Estimates for ideal, clean interfaces

compound; theory; work of separation [J m⁻²]
film of Co2MnAl(110) [Fm-3m] on Cr5B3(001) [I4/mcm]; ML-predicted r2SCAN+rVV10; 5.21